Estimated by a model fitted to DFT

Ag on C's site next to Cr on C's site in C [Fd-3m] was studied in estimated hybrid DFT (HSE06), where its E_b for (Ag_C-Cr_C)^{-1} from Ag_C^{-1} + Cr_C^{0} (positive = bound) equals 5.44 eV.
The Ca_Ga-Na_Ga associate in monoclinic Ga2O3 was studied in ML-predicted hybrid DFT (HSE06), where its E_b for neutral pair from neutral constituents (positive = bound) equals 1.07 eV.
F on O's site next to Lu on Zn's site in wurtzite ZnO [P63mc] was studied in estimated hybrid DFT (HSE06), where its E_b for (F_O-Lu_Zn)^{+2} from F_O^{+1} + Lu_Zn^{+1} (positive = bound) equals -0.59 eV.
Within ML-hybrid DFT (HSE06), Ga on Si's site next to interstitial vanadium (V, which isn't a vacancy) in alpha-quartz SiO2 [P3221] is found to have an E_b for Fermi energy at mid-gap (positive = bound) of 2.13 eV.
Within ML-predicted hybrid DFT (HSE06), the Ga_Al-N_O associate in α-Al2O3 [No. 167] is found to have an E_b for (Ga_Al-N_O)^{+1} from Ga_Al^{0} + N_O^{+1} (positive = bound) of 0.21 eV.
The Ca_In-Mo_In associate in cubic In2O3 was studied in ML-predicted hybrid DFT (HSE06), where its E_b for (Ca_In-Mo_In)^{+2} from Ca_In^{-1} + Mo_In^{+3} (positive = bound) equals 1.37 eV.
Within ML-hybrid DFT (HSE06), B on Zn's site next to Li on Zn's site in InGaZnO4 [P2/m] (an ordered alloy) is found to have an E_b for (B_Zn-Li_Zn)^{0} from B_Zn^{+1} + Li_Zn^{-1} (positive = bound) of 0.53 eV.
Within ML-hybrid DFT (HSE06), the B_La-V_La associate in hexagonal La2O3 is found to have an E_b for (B_La-V_La)^{-5} from B_La^{-2} + V_La^{-3} (positive = bound) of -0.25 eV.
The Lu_Hf-Zr_Hf associate in o-HfO2 [No. 29] was studied in ML-estimated hybrid DFT (HSE06), where its E_b for Fermi energy at mid-gap (positive = bound) equals 0 eV.
Within ML-estimated hybrid DFT (HSE06), the Hf_Al-Sn_Al associate in AlAs is found to have an E_b for (Hf_Al-Sn_Al)^{0} from Hf_Al^{0} + Sn_Al^{+1} + e⁻ (positive = bound) of 0.13 eV.
The As_Ge-Y_Ge associate in rutile GeO2 was studied in ML-estimated hybrid DFT (HSE06), where its E_b for neutral pair from neutral constituents (positive = bound) equals 3.8 eV.
Within ML-estimated hybrid DFT (HSE06), O on C's site next to Pd on C's site in 4H-SiC [P63mc] is found to have an E_b for (O_C-Pd_C)^{-2} from O_C^{0} + Pd_C^{-2} (positive = bound) of 1.46 eV.
The C_Ga-Cl_N associate in GaN was studied in surrogate hybrid DFT (HSE06), where its E_b for Fermi energy at mid-gap (positive = bound) equals 0.35 eV.
Mn on B's site next to Sn on B's site in h-BN [P63/mmc] was studied in estimated hybrid DFT (HSE06), where its E_b for (Mn_B-Sn_B)^{0} from Mn_B^{-1} + Sn_B^{+1} (positive = bound) equals 1.46 eV.
The Al_Zr-Fe_Si associate in zircon-type ZrSiO4 was studied in estimated hybrid DFT (HSE06), where its E_b for neutral pair from neutral constituents (positive = bound) equals 1.19 eV.
Within ML-estimated hybrid DFT (HSE06), the Ag_Si-Bi_Si associate in Si is found to have an E_b for neutral pair from neutral constituents (positive = bound) of 1.16 eV.
As on N's site next to Cd on Si's site in Si2N2O [Cmc21] was studied in ML-estimated hybrid DFT (HSE06), where its E_b for Fermi energy at mid-gap (positive = bound) equals 0.53 eV.
Nb on Mo's site next to Y on Mo's site in 2H-MoS2 [P63/mmc] was studied in surrogate hybrid DFT (HSE06), where its E_b for neutral pair from neutral constituents (positive = bound) equals -0.08 eV.
Within estimated hybrid DFT (HSE06), K on Cd's site next to interstitial N in zinc-blende CdTe [F-43m] is found to have an E_b for (K_Cd-N_i)^{0} from K_Cd^{-1} + N_i^{+1} (positive = bound) of 0.7 eV.
Within ML-hybrid DFT (HSE06), a vacancy of In next to interstitial Co in zinc-blende InP [F-43m] is found to have an E_b for (V_In-Co_i)^{+2} from V_In^{0} + Co_i^{+2} (positive = bound) of 1.06 eV.
Within ML-hybrid DFT (HSE06), the Cr_i-Cu_i associate in monoclinic ZrO2 [No. 14] is found to have an E_b for (Cr_i-Cu_i)^{+2} from Cr_i^{+1} + Cu_i^{+1} (positive = bound) of 0.17 eV.
Within surrogate hybrid DFT (HSE06), the Mo_Zn-N_Se associate in ZnSe is found to have an E_b for (Mo_Zn-N_Se)^{+1} from Mo_Zn^{+2} + N_Se^{-1} (positive = bound) of 1.38 eV.
Within estimated hybrid DFT (HSE06), interstitial Fe next to interstitial Ga in zinc-blende GaAs [F-43m] is found to have an E_b for (Fe_i-Ga_i)^{+2} from Fe_i^{+1} + Ga_i^{+1} (positive = bound) of 0.05 eV.
The W_Ge-W_Ge associate in zincblende SiGe [No. 216] (alloy in an ordered configuration) was studied in ML-hybrid DFT (HSE06), where its E_b for Fermi energy at mid-gap (positive = bound) equals 0.17 eV.
The V_Si-Fe_i associate in beta-Si3N4 was studied in ML-predicted hybrid DFT (HSE06), where its E_b for Fermi energy at the valence band edge (positive = bound) equals 4.14 eV.
Within ML-estimated hybrid DFT (HSE06), the Si_Cu-K_i associate in cuprite (Cu2O) is found to have an E_b for (Si_Cu-K_i)^{+1} from Si_Cu^{0} + K_i^{+1} (positive = bound) of 0.23 eV.
Within ML-hybrid DFT (HSE06), the I_N-W_Al associate in AlN is found to have an E_b for neutral pair from neutral constituents (positive = bound) of 2.3 eV.
Within surrogate hybrid DFT (HSE06), the Mg_Hf-Mo_Hf associate in tetragonal HfSiO4 [No. 141] is found to have an E_b for (Mg_Hf-Mo_Hf)^{-4} from Mg_Hf^{-2} + Mo_Hf^{-2} (positive = bound) of -1.21 eV.